Estimated by a model fitted to DFT

compound & functional & remark & ideal work of separation [J m⁻²] \\
\hline
silver zinc tin sulfide (001)/Sr2Sn(001) interface & ML-predicted r2SCAN+rVV10 & - & 1.38 \\
NiMnSb(100)/calcium sulfide (100) interface & ML-predicted r2SCAN+rVV10 & this method failed a lab check: work of separation & 1.61 \\
TiRe(111)/Ni2In3(01-11) interface & ML-predicted r2SCAN+rVV10 & - & 3.36 \\
KPrS2(0001)/calcium sulfate (100) interface & ML-predicted r2SCAN+rVV10 & - & 0.4 \\
holmium(10-10)/potassium magnesium fluoride (100) interface & ML-predicted r2SCAN+rVV10 & this method failed a lab check: work of separation & 0.73 \\
SrNb4O6(001)/barium orthovanadate (0001) interface & ML-predicted r2SCAN+rVV10 & this method failed a lab check: work of separation & 0.82 \\
Sr3GeO(100)/titanium nickel tin (110) interface & ML-predicted r2SCAN+rVV10 & - & 1.48 \\
iron rhodium (100)/Mn2Au(110) interface & ML-predicted r2SCAN+rVV10 & - & 3.16 \\
α-W(110)/copper gallium diselenide (101) interface & ML-predicted r2SCAN+rVV10 & this method failed a lab check: work of separation & 2.35 \\
hafnium digermanide (001)/silver aluminum telluride (110) interface & ML-predicted r2SCAN+rVV10 & this method failed a lab check: work of separation & 0.83 \\
P4/nmm HfSiS(001) on P6422 TaSi2(0001) & ML-predicted r2SCAN+rVV10 & - & 1.03 \\
polonium(100)/HfIr3(111) interface & ML-predicted r2SCAN+rVV10 & - & 2.22 \\
pentatitanium trisilicide (10-10)/zirconium monosilicide (010) interface & ML-predicted r2SCAN+rVV10 & - & 3.43 \\
dinickel boride (101)/thulium(0001) interface & ML-predicted r2SCAN+rVV10 & - & 4.45 \\
osmium(0001) in contact with zinc metatitanate (10−14) & ML-predicted r2SCAN+rVV10 & this method failed a lab check: a work of adhesion's change between two substrates & 1.78 \\
rhodium(001) in contact with potassium chloride (001) & ML-predicted r2SCAN+rVV10 & this method failed a lab check: a work of adhesion's change between two substrates & 0.58 \\
copper(110)/trigonal germanium dioxide (10-10) interface & ML-predicted r2SCAN+rVV10 & this method failed a lab check: work of separation & 2.14 \\
cubic lanthanum(111)/Ni3Sn4(001) interface & ML-predicted r2SCAN+rVV10 & - & 2.44 \\
aluminum(001) in contact with iridium oxide (101) & ML-predicted r2SCAN+rVV10 & this method has passed no lab check, and failed one on pairs that react & 4.76 \\
magnesium fluoride (101)/aluminum tantalate (001) interface & ML-predicted r2SCAN+rVV10 & - & 2.18 \\
BaMoO3(110)/rhodium silicide (110) interface & ML-predicted r2SCAN+rVV10 & - & 1.41 \\
trinickel diselenide (01-12)/monoclinic gallium oxide (100) interface & ML-predicted r2SCAN+rVV10 & this method failed a lab check: work of separation & 0.32 \\
Cmcm ScGe(111) on I4/mmm TiH2(101) & ML-predicted r2SCAN+rVV10 & - & 1.78 \\
zirconium monogermanide (110)/ZrPtGe(100) interface & ML-predicted r2SCAN+rVV10 & - & 3.31 \\
Im-3m Cs(110) on R-3m KLaS2(10-11) & ML-predicted r2SCAN+rVV10 & this method failed a lab check: work of separation & 0.35 \\
Mo3Te4(01-12)/Bi12GeO20(110) interface & ML-predicted r2SCAN+rVV10 & this method failed a lab check: work of separation & 0.27 \\
NbRu(101)/Nb2AlC(10-10) interface & ML-predicted r2SCAN+rVV10 & - & 3.71 \\
rhodium(110)/LaZn(110) interface & ML-predicted r2SCAN+rVV10 & - & 4.23 \\
nickel monoaluminide (110)/TaRu(111) interface & ML-predicted r2SCAN+rVV10 & - & 4.19 \\
magnesium silicide (110)/RbHoSe2(10-14) interface & ML-predicted r2SCAN+rVV10 & - & 0.79 \\
indium monoselenide (0001) [P63/mmc]/Ba2NF(01-12) interface & ML-predicted r2SCAN+rVV10 & - & 0.46 \\
TiN(001) on Y-ended YB2(0001) (aluminium diboride structure) & ML-predicted r2SCAN+rVV10 & this method has passed no lab check, and failed one on pairs that react & 1.74 \\